Note: every value here is a machine-learned estimate of the named method's result; none was calculated or measured. Some random noise has been added.

Density functional theory with ML-estimated HSE06 puts the neutral complex binding energy for W substituting for Si and the Ag-on-Ge substitution on neighbouring sites in SiGe, ordered as zinc blende (the real alloy is random) at 1.1 eV.
Based on ML-estimated r2SCAN+rVV10, the work of separation (relaxed separated slabs minus the joined interface, per unit area, with the impurity on its preferred side) for an interface holding P at a coverage of 0.56 ML between TiN(001) and CoSi(001) (FeSi structure) (remark: this method has passed no lab check, and failed one on pairs that react) is estimated at 1.9 J/m2.
If you need the interstitial-to-cluster binding energy for the Li_i defect held at the Zn3V complex in Si (Fd-3m) (remark: all defects neutral), ML-estimated HSE06 gives about 1.63 eV.
Evaluating the interface segregation energy (lowest-energy interface site minus semiconductor bulk site) for the Li interstitial at the interface of SiGe(001) with an overlayer of FeB4 (remark: an idealized interface) with ML-estimated r2SCAN gives -0.39 eV.
With the ML-estimated r2SCAN functional, the segregation energy per atom (most stable interface position minus a position inside the semiconductor) for N at a site normally held by Si at the buried interface of amorphous CaO-covered Si(001) (remark: an idealized interface; a learned potential made the glass) works out to -1.7 eV.
With exchange and correlation described by ML-estimated r2SCAN, the interface segregation energy (referenced to the dopant inside the semiconductor, negative if the best interface site attracts it) for an interstitial Zn atom at the interface of CaSi on Si(110) (remark: an idealized interface) is -1.2 eV.
The pair binding energy that ML-estimated HSE06 assigns to Hf occupying one Mo site paired with interstitial F at nearest-neighbour distance in bulk 2H-MoS2 (remark: all defects neutral) is 0.6 eV.
Method: ML-estimated r2SCAN; property: interface segregation energy; structure: the O interstitial where Al meets Ge(111) (remark: an idealized interface); value: -2.6 eV.
Applied to one H atom in an interstitial position and the Zn interstitial in adjacent positions in the bulk hexagonal BN lattice (remark: all defects neutral), ML-estimated HSE06 gives the defect-defect binding energy as about 3.6 eV.
The value we adopt for the ML-estimated HSE06 neutral-pair binding energy (positive when the pair is more stable than its separate neutral parts) of the Fe interstitial paired with In on the B sublattice at nearest-neighbour distance in BN (P63/mmc) is about 1.7 eV.
Going by ML-estimated r2SCAN, the interfacial segregation energy (energy at the preferred interface site, taking the semiconductor interior as zero) for the W_i defect at the junction of Zn (hcp) and Si(001) (remark: an idealized interface) should be -1.55 eV.
For the 1NN complex of Cr at a site normally held by Si with one Co atom in place of a host Si atom in Si (Fd-3m), ML-estimated HSE06 gives the association energy (energy released on pairing, with all species neutral) as 1.45 eV.
